Estimated by a model fitted to DFT

cubic TiW (100) [bcc (100)] grown on orthorhombic BaSiO3 (001) / estimated r2SCAN+rVV10 (remark: this method failed a lab check: work of separation) / work of separation 1.27 J/m²
C2/m CuAl(001) on Pm-3m CoGa(110) / estimated r2SCAN+rVV10 / work of separation 2.92 J/m²